# Values estimated by a neural network for known or invented materials (not simulated directly)

With ML-DFT (r2SCAN), we obtain for a dilute Cu solute in Mn [I-43m] a dissolution energy from the elemental solute of -0.1 eV.